Q: What does ML-r²SCAN+rVV10 give for C4H6CuN6Li2O4 (space group P2/c)?
A: The universal anisotropy index is 2.23.

Task: estimate the ML-r2SCAN result for B2CoNi (space group P21/m).
Answer: universal anisotropy index 0.40

Task: estimate the ML-r2SCAN result for LaMn2FeC (space group Cmcm).
Answer: universal anisotropy index 0.280

Task: estimate the ML-r2SCAN result for CaGa4Hf2Ho2O14 (space group P-1).
Answer: universal anisotropy index 0.31